Machine-learning estimates for real and hypothetical materials:

- In0.0625Al0.6875Ga0.25N/In0.1875Al0.8125N on AlN(0001): ML-HSE06 + SOC (remark: this method failed a lab check) electron barrier from In$_{0.0625}$Al$_{0.6875}$Ga$_{0.25}$N into In$_{0.1875}$Al$_{0.8125}$N -0.4 eV
- Ga$_{0.25}$In$_{0.75}$P–In$_{0.125}$Ga$_{0.875}$As$_{0.375}$Sb$_{0.625}$ heterointerface, (001) orientation, at the in-plane lattice constant of GaAs: ML-HSE06 + SOC (remark: this method failed a lab check) electron barrier from In$_{0.75}$Ga$_{0.25}$P into In$_{0.125}$Ga$_{0.875}$As$_{0.375}$Sb$_{0.625}$ 0.1 eV
- In$_{0.5625}$Al$_{0.4375}$As$_{0.9375}$P$_{0.0625}$–Al$_{0.125}$Ga$_{0.875}$As$_{0.8125}$Sb$_{0.1875}$ heterointerface, (001) orientation, at the in-plane lattice constant of AlP: ML-HSE06 + SOC (remark: this method failed a lab check) electron barrier from In$_{0.5625}$Al$_{0.4375}$As$_{0.9375}$P$_{0.0625}$ into Al$_{0.125}$Ga$_{0.875}$As$_{0.8125}$Sb$_{0.1875}$ 0.3 eV
- In0.5Al0.5As0.3125Sb0.6875/In0.875Ga0.125As on In0.6875Al0.3125As(001): ML-HSE06 + SOC (remark: this method failed a lab check) electron barrier from In$_{0.5}$Al$_{0.5}$As$_{0.3125}$Sb$_{0.6875}$ into In$_{0.875}$Ga$_{0.125}$As -1.0 eV